ML-r2SCAN+rVV10 gives tetragonal NbAs(001) covered by cubic Nb$_{3}$Sn(111) (remark: this method failed a lab check) a work of separation of 4.37 J/m².